Compound	Space group	Case	Theory	Remark	Result
Ir3GaAs2	Pnma	-	ML-r²SCAN	-	K0 201 GPa
monolayer HfS2 on Zn(0001)	-	-	ML-r2SCAN+rVV10 with HSE06 band edges	this method failed a lab check	n-type Schottky barrier 0.27 eV
Zr2TaO2	P4/mbm	(310) slab	an ML model of the study of adsorption in HSE06+D4 (starting from r2SCAN's structures)	-	H adsorption energy (HSE06+D4) -1.27 eV
BaCuSi	P213	(100) slab	ML-BEEF-vdW, on RPBE's structures	-	E_ads(H) from BEEF-vdW -0.42 eV
Y3ScS6	Ia-3	-	ML-r2SCAN0	-	total (electronic + ionic) dielectric constant 12.8
CsHfReN4	P-3	-	ML-r2SCAN+rVV10	-	formation enthalpy -0.83 eV/atom
film of calcium telluride (100) on zinc aluminate (100), fit 2	-	-	ML-r2SCAN+rVV10	this method failed a lab check	work of separation per unit area 1.43 J m-2
junction between cadmium selenide and ZnCdS (Zn content 31.25%) grown on CdTe(110)	-	-	ML-HSE06+SOC	this method failed a lab check	valence band step from Zn0.3125Cd0.6875S to CdSe 0.12 eV